{"formula": "orthorhombic intermetallic Mo₅Zn", "sg": "Immm, orthorhombic", "xc": "ML-r2SCAN", "mean interband ε2 from 800 to 2500 nm": 53}
{"formula": "tetragonal hafnium chromium nitride (HfCr₄N₄)", "sg": "I4/m, tetragonal", "xc": "ML-r2SCAN", "mean interband ε2 from 800 to 2500 nm": 25}
{"formula": "Nd3Ir2PdIn2Sn", "sg": "Amm2", "xc": "ML-r2SCAN", "mean interband ε2 from 800 to 2500 nm": 34}
{"formula": "monoclinic manganese rhodium germanide (Mn₃RhGe₃)", "sg": "C2/m, monoclinic", "xc": "ML-r2SCAN", "mean interband ε2 from 800 to 2500 nm": 35}
{"formula": "monoclinic Pb₃AsTe", "sg": "P2₁/m, monoclinic", "xc": "ML-r²SCAN+rVV10", "mean interband ε2 from 800 to 2500 nm": 17}
{"formula": "Np2SnS3", "sg": "P-3m1", "xc": "ML-r2SCAN", "mean interband ε2 from 800 to 2500 nm": 16}
{"formula": "tetragonal scandium cobalt silicide (ScCo₄Si₂)", "sg": "P4₂/mnm, tetragonal", "xc": "ML-r2SCAN", "mean interband ε2 from 800 to 2500 nm": 43}
{"formula": "tetragonal intermetallic Zr₂PtPd₆", "sg": "P4̄b2, tetragonal", "xc": "ML-r2SCAN", "mean interband ε2 from 800 to 2500 nm": 23}
{"formula": "orthorhombic indium iron phosphide (In₃FeP₄)", "sg": "Immm, orthorhombic", "xc": "ML-r2SCAN", "mean interband ε2 from 800 to 2500 nm": 18}
{"formula": "trigonal HoLa₅Ba₅Sb₅Te₆", "sg": "P3m1, trigonal", "xc": "ML-r²SCAN+rVV10", "mean interband ε2 from 800 to 2500 nm": 1}
{"formula": "tetragonal praseodymium neodymium tantalum carbide (Pr₉Nd₃Ta₅C₁₅)", "sg": "P4/mmm, tetragonal", "xc": "ML-r2SCAN", "mean interband ε2 from 800 to 2500 nm": 20}
{"formula": "La4GeBiTe2", "sg": "P2/m", "xc": "ML-r²SCAN+rVV10", "mean interband ε2 from 800 to 2500 nm": 3}
{"formula": "tetragonal intermetallic MnGa₆", "sg": "P4/nbm, tetragonal", "xc": "ML-r2SCAN", "mean interband ε2 from 800 to 2500 nm": 61}
{"formula": "Sr2Au3Ba6", "sg": "P-62m", "xc": "ML-r2SCAN", "mean interband ε2 from 800 to 2500 nm": 29}
{"formula": "cubic magnesium hafnium nitride (MgHf₃N)", "sg": "Pm3̄m, cubic", "xc": "ML-r2SCAN", "mean interband ε2 from 800 to 2500 nm": 22}
{"formula": "orthorhombic barium iridium boride (BaIr₂B₂)", "sg": "Fddd, orthorhombic", "xc": "ML-r2SCAN", "mean interband ε2 from 800 to 2500 nm": 18}
{"formula": "orthorhombic ordered RuBr₀.₅Cl₂.₅", "sg": "Pmmn, orthorhombic", "xc": "ML-r²SCAN+rVV10", "mean interband ε2 from 800 to 2500 nm": 4}
{"formula": "tetragonal intermetallic La₂RhGa₈", "sg": "P4/mmm, tetragonal", "xc": "ML-r2SCAN", "mean interband ε2 from 800 to 2500 nm": 44}
{"formula": "tetragonal intermetallic Ca₃LaNb₄", "sg": "P4/mmm, tetragonal", "xc": "ML-r2SCAN", "mean interband ε2 from 800 to 2500 nm": 41}
{"formula": "Hf2NbScGe2", "sg": "Immm", "xc": "ML-r2SCAN", "mean interband ε2 from 800 to 2500 nm": 27}
{"formula": "Zr4AlB3", "sg": "P63/mmc", "xc": "ML-r2SCAN", "mean interband ε2 from 800 to 2500 nm": 23}
{"formula": "LiNiO3", "sg": "Pm-3m", "xc": "ML-r²SCAN+U", "mean interband ε2 from 800 to 2500 nm": 17}
{"formula": "tetragonal intermetallic SrRh₂Fe₂", "sg": "I4/mmm, tetragonal", "xc": "ML-r2SCAN", "mean interband ε2 from 800 to 2500 nm": 28}
{"formula": "BaCaAuZn", "sg": "Amm2", "xc": "ML-r2SCAN", "mean interband ε2 from 800 to 2500 nm": 36}
{"formula": "orthorhombic intermetallic ZnIn₅Ga₂Pt₁₂", "sg": "C222₁, orthorhombic", "xc": "ML-r2SCAN", "mean interband ε2 from 800 to 2500 nm": 39}
{"formula": "tetragonal intermetallic LiPdSn₄", "sg": "I4/mcm, tetragonal", "xc": "ML-r2SCAN", "mean interband ε2 from 800 to 2500 nm": 58}
{"formula": "tetragonal intermetallic PdZn₄", "sg": "P4₂/m, tetragonal", "xc": "ML-r2SCAN", "mean interband ε2 from 800 to 2500 nm": 45}
{"formula": "tetragonal Ir₂Cu₉Ga₂Mg₈Y", "sg": "I4̄m2, tetragonal", "xc": "ML-r2SCAN", "mean interband ε2 from 800 to 2500 nm": 56}
{"formula": "monoclinic Mo₄NSe₅", "sg": "C2/m, monoclinic", "xc": "ML-r2SCAN", "mean interband ε2 from 800 to 2500 nm": 11}
{"formula": "triclinic intermetallic GaPdBi₂", "sg": "P1̄, triclinic", "xc": "ML-r2SCAN", "mean interband ε2 from 800 to 2500 nm": 50}
{"formula": "tetragonal intermetallic La₂ScRh₄Al", "sg": "I4/mmm, tetragonal", "xc": "ML-r2SCAN", "mean interband ε2 from 800 to 2500 nm": 35}
{"formula": "orthorhombic intermetallic Ag₄Pd₃Al", "sg": "Pmm2, orthorhombic", "xc": "ML-r2SCAN", "mean interband ε2 from 800 to 2500 nm": 30}